| Compound | Space group | Case | Functional | Remark | Result |
|---|---|---|---|---|---|
| CaMg2N2 | P-3m1 | (01-13) surface | ML-r2SCAN+rVV10 | - | surface energy γ 1.3 J m-2 |
| Mg0.5Ti0.5O1.29N0.14/4H-SiC interface | - | - | ML-r2SCAN with hybrid band edges | a learned potential made the glass; this method failed a lab check | electron tunneling barrier -0.3 eV |
| Li2ZnHfO4 | P2/c | neutral O vacancy, O-rich | ML-DFT (r2SCAN) | - | formation enthalpy 5.8 eV |
| amorphous hafnium silicon lanthanum oxynitride (Hf0.72Si0.16La0.12O1.094N0.564) | - | - | ML-r2SCAN with HSE06's shift | a learned potential made the glass; this method failed a lab check | estimated optical band gap (Tauc) 3.8 eV |
| (11-20) CSb3 surface | P-3m1, no. 164 | - | ML-DFT (r2SCAN) | - | surface energy γ 0.4 J m-2 |
| Nd0.7Y0.3O0.91N0.39/SiGe3 interface | - | - | ML-r2SCAN with hybrid band edges | a learned potential made the glass; this method failed a lab check; 4f levels left out | electron tunneling barrier 1.3 eV |
| NbO on Cd2SeTe (110) | - | - | ML-r2SCAN with HSE06 band edges | this method failed a lab check | Schottky barrier Φn -0.1 eV |
| Hf3S2 | I4/mmm, no. 139 | - | ML-DFT (r2SCAN) | - | room-temperature resistivity 27 uOhm cm |
| OsGe | Cmcm, no. 63 | - | ML-r2SCAN, quasi-harmonic to first order | - | r2SCAN-calculated average linear thermal expansivity at T = 300 K 7 ppm/°C |
| tetragonal Ti5Se4 (110) on top of monoclinic Ni3Sn4 (001), coincidence cell 2 | - | - | ML-r2SCAN+rVV10 | this method failed a lab check | ideal work of separation (W_sep) 1.1 J m-2 |
| KTaO3/AgNbO3 heterojunction (substrate: LaScO3(001)) | - | - | an ML model of a dielectric-dependent hybrid with spin–orbit coupling | this method failed a lab check | valence band discontinuity ΔEv (positive if higher in KTaO3) -0.7 eV |
| LaH2 on 6H-SiC (0001) | - | - | ML-DFT (r2SCAN) | - | energy per unit interface area 1.5 J m-2 |
| (111) NaCoSn surface | Fmmm, no. 69 | - | ML-DFT (r2SCAN) | - | surface energy γ 0.5 J m-2 |
| Rb16Si7O20(O2)2 | P1, no. 1 | - | ML-hybrid DFT (HSE06) | - | estimated energy gap 4.5 eV |
| Ga4CO4 | Cmc21 | - | ML-DFT (r2SCAN) | - | orientation-averaged linear expansion coefficient α(300 K) 3 ppm/°C |
| C5H5BF4KNO | Pbcm, no. 57 | - | ML-r2SCAN+rVV10 | - | mh 6 mₑ |